Mo3RhB3 (No. 63) | ML-r2SCAN | bulk modulus K: 316 GPa
non-crystalline LaO0.11N0.92 | ML-r2SCAN+rVV10 (remark: a learned potential made the glass) | energy of formation: -1.74 eV atom⁻¹
amorphous Zn76Si15Y9 oxide | ML-r2SCAN (remark: a learned potential made the glass) | zero-frequency dielectric constant: 11.8
Ca2Mg2Ti3SiO12 (Cmcm), Nb on Ti's site | ML-HSE06 (remark: further charges may be stable) | (+/0) level relative to the valence band maximum: 3.93 eV